Estimates from a network trained on simulations for known or invented materials (not first-principles results):

When SrNiSn in C2/m is calculated with ML-r²SCAN, the absorption of a small sphere in water (400 to 700 nm) is 24.9 μm²/μm³.